Estimates from a network trained on simulations for known or invented materials.

Compound & Space group & Functional & Result \\
\hline
TaScO$_{4}$ & #13 & ML-HSE06 & high-frequency relative permittivity 4.26 \\
ThSr$_{3}$Ba$_{2}$K$_{3}$F$_{17}$ & #9 & ML-r2SCAN & high-frequency relative permittivity 2.21 \\
Mg$_{2}$K$_{8}$PI$_{3}$Cl$_{12}$ & #229 & ML-r2SCAN & ε$_{elec}$ from r2SCAN 2.77 \\
UTlSe$_{2}$Cl & #156 & ML-HSEsol & high-frequency relative permittivity 5.97 \\
Bi$_{2}$KCsO$_{4}$ & #5 & ML-r2SCAN & ε$_{elec}$ from r2SCAN 3.68 \\
P2Cr2O11 & P21/c & ML-HSE06 & high-frequency relative permittivity 3.26 \\
MgBr$_{2}$·9H$_{2}$O & #15 & ML-r2SCAN and HSE06 & high-frequency relative permittivity 2.34 \\
V$_{8}$In$_{7}$FeO$_{28}$ & #1 & ML-r2SCAN+U and HSE06 & high-frequency relative permittivity 4.56 \\
Ag2TaSbO6 & P21 & ML-HSE06 & high-frequency relative permittivity 4.56 \\
Fe$_{2}$Mg$_{2}$O$_{7}$ & #2 & ML-HSE06 & high-frequency relative permittivity 5.48 \\
Zn$_{6}$MnTe$_{4}$I$_{4}$Cl$_{2}$ & #7 & ML-r2SCAN & high-frequency relative permittivity 5.01 \\
Mg$_{2}$Ca$_{2}$Ba$_{5}$Sb$_{6}$ & #1 & ML-r2SCAN & ε$_{elec}$ from r2SCAN 9.0 \\
PbPd$_{7}$Hf$_{8}$F$_{48}$ & #16 & ML-r2SCAN and HSE06 & high-frequency relative permittivity 2.42 \\
La$_{2}$Er$_{2}$Na$_{2}$TeO$_{10}$ & #14 & ML-HSE06 & high-frequency relative permittivity 3.52 \\
LiNb7O12 & P21/c & ML-r2SCANh & high-frequency relative permittivity 9.8 \\
ZrHfNi$_{2}$O$_{6}$ & #2 & ML-HSE06 & high-frequency relative permittivity 4.38 \\
GeTe$_{3}$O$_{8}$ & #206 & ML-HSE06 & high-frequency relative permittivity 4.11 \\
CdGeP$_{2}$Se$_{8}$ & #12 & ML-r2SCAN & high-frequency relative permittivity 7.82 \\
orthorhombic Cs2ZnI4 & Pnma, orthorhombic & ML-HSE06 & high-frequency relative permittivity 3.26 \\
Ba$_{8}$P$_{5}$F & #82 & ML-HSE06 & high-frequency relative permittivity 7.23 \\
Ca$_{6}$GeO$_{8}$ & #225 & ML-r2SCAN & ε$_{elec}$ from r2SCAN 3.30 \\
GeTaN$_{3}$O$_{12}$ & #161 & ML-HSE06 & high-frequency relative permittivity 2.68 \\
CaDy2S4 & Pnma & ML-r2SCAN & ε$_{elec}$ from r2SCAN 5.66 \\
Ca$_{3}$FeCO$_{7}$N & #11 & ML-r2SCAN+U and HSE06 & high-frequency relative permittivity 3.27 \\